At the ML-r²SCAN level, a neutral beryllium vacancy in NbBeSn (space group P4/nmm, no. 129) (Be-rich) shows a ΔE_f of 0.54 eV.
According to ML-r²SCAN, a neutral phosphorus vacancy in BeSc2Ga4SnP8 (space group P-4, no. 81) (P-rich) has a ΔE_f of 2.05 eV.
At the ML-PBE0 level, a neutral O vacancy in Sr2HfO4 (space group I4/mmm) (O-rich) shows a ΔE_f of 6.54 eV.
At the ML-r²SCAN level, a neutral oxygen vacancy in BaV3O8 (space group P2_1/m, no. 11) (O-rich) shows a ΔE_f of 2.97 eV.
At the ML-r²SCAN level, a neutral silver vacancy in Ag3RhSi3 (space group Pnma, no. 62) (Ag-rich) shows a ΔE_f of 0.51 eV.
According to ML-r2SCAN+rVV10, a neutral strontium vacancy in SrPbTe2 (space group P4/mmm, no. 123) (Sr-rich) has a ΔE_f of 5.55 eV.
At the ML-r2SCAN+rVV10 level, a neutral zinc vacancy in ZnIr2Te4 (space group Fd-3m, no. 227) (Zn-rich) shows a ΔE_f of 1.53 eV.
At the ML-r²SCAN level, a neutral silver vacancy in Ta5Ag (space group Cmmm, no. 65) (Ag-rich) shows a ΔE_f of 1.79 eV.
At the ML-r²SCAN level, a neutral thorium vacancy in Th2Pd2Sb (space group P4/mbm, no. 127) (Th-rich) shows a ΔE_f of 2.74 eV.
At the ML-r2SCAN+rVV10 level, a neutral bromine vacancy in Eu2SnBr6 (space group R-3m, no. 166) (Br-rich) shows a ΔE_f of 3.25 eV.
At the ML-r²SCAN level, a neutral carbon vacancy in Nb2CSe (space group P6_3/mmc, no. 194) (C-rich) shows a ΔE_f of 1.45 eV.
At the ML-r²SCAN level, a neutral Ge vacancy in Ho5Ge2O12 (space group C2/m) (Ge-rich) shows a ΔE_f of 7.57 eV.